Formula & Symmetry & Functional & Remark & Result \\
\hline
Be5Au on Si(111) & - & ML-r²SCAN with HSE06 band edges & this method failed a lab check & n-type Schottky barrier 0.64 eV \\
Tm2Fe2NiSi5 & Ibam, #72 & ML-r2SCAN & - & compression modulus 140 GPa \\